| formula | symmetry | case | theory | remark | result |
|---|---|---|---|---|---|
| SrTiO₃/BaₓSr₁₋ₓGeO₃ (x = 0.5) interface, (001) orientation, at the in-plane lattice constant of SrTiO₃ | - | - | an ML model of a dielectric-dependent hybrid + SOC | this method failed a lab check | hole barrier from the first layer into the second 0.01 eV |
| orthorhombic Ca₂Y₂Bi₃Sb₃O₂₀ | Pbcm | - | ML-r2SCAN | - | energy of formation -1.99 eV/atom |
| trigonal Zn₇Cr₂₄Ge₂₁Br₄ | P3̄ | - | ML-r²SCAN+rVV10 | - | estimated band gap 0.00 eV |
| GaAs₁₋ₓSbₓ (x = 0.4375)/AlₓGa₁₋ₓSb (x = 0.6875) interface, (001) orientation, at the in-plane lattice constant of GaAs | - | - | ML-HSE06 + SOC | this method failed a lab check | hole barrier from the first layer into the second -0.26 eV |
| NaGd2Ta3O11 | Pnma | (011) surface | ML-r2SCAN | - | surface energy 1.18 J/m2 |
| monoclinic CsNbO₂Cl₂ (010) surface | Pc | - | ML-PBEsol | - | ionization energy 6.44 eV |
| cubic PtGe₂ (331) surface | Fm3̄m | - | ML-r2SCAN | - | work function 4.63 eV |
| orthorhombic Li₈Sm₇Ge₁₀ | Cmmm | - | ML-r2SCAN | - | shear modulus 51 GPa |
| CeGa2Al2 | I4/mmm | Ga and Ce on each other's sites, charge: 0 | ML-r2SCAN | - | energy to exchange two nearby atoms 3.13 eV |
| tetragonal GaTaO₄ | I4̄ | - | ML-r²SCAN+rVV10 | without LO-TO splitting | top optical phonon 959 cm-1 |
| Co(0001) coating on zinc blende-type BN(110) | - | - | ML-r²SCAN+rVV10 with HSE06 band edges | - | electron barrier 3.02 eV |
| orthorhombic In₂HfO₅ | Cmcm | hafnium self-interstitial | ML-DD-RSH-CAM | further charges may be stable | transition level above valence band (+1/0) 5.20 eV |
| rhombohedral Ba₂Zr₇O₁₆ | R3̄ | hydrogen interstitial, in the growth that favours it most | ML-r²SCAN with HSE06 band edges | further charges may be stable | formation energy with Fermi level in mid gap 0.69 eV |
| rhombohedral KErTe₂(101̄4)/zinc-blende AlSb(110) | - | - | ML-r²SCAN+rVV10 | this method failed a lab check | work of separation 0.45 J/m² |
| GdGaSi | I41md | (112) surface | ML-r2SCAN | - | surface energy 0.95 J/m2 |
| trigonal RbY₂AsS₂ | P3̄m1 | - | ML-HSE06 | - | estimated band gap 1.27 eV |
| Ba2La2MgCr2O12 | R-3 | - | ML-r²SCAN+U and HSE06 | - | static permittivity 24.7 |
| Mg2GaNiGe3 | Amm2 | - | ML-r2SCAN | - | estimated band gap 0.00 eV |
| hexagonal FrAcO₂ (101̄1) surface | P6₃/mmc | from the bulk band edges | ML-r2SCAN | - | ionization energy 3.02 eV |
| monoclinic Hg₄SiSe₆ (101) surface | Cc | from the bulk band edges | ML-HSE06 | - | ionization energy 5.93 eV |
| Al(111) coating on MgF₂(100) | - | - | ML-r²SCAN+rVV10 | this method failed a lab check | work of separation 0.20 J/m² |
| cubic Rb₂SiF₆ | Fm3̄m | - | ML-r2SCAN | - | hole mass 17.6 m_e |
| monoclinic MnOsF₆ | C2/c | - | ML-r2SCAN | - | mean electron mass 25.3 m_e |
| Tl in Au at 400 K | - | - | ML-r2SCAN | - | free energy of segregation to grain boundaries -0.42 eV |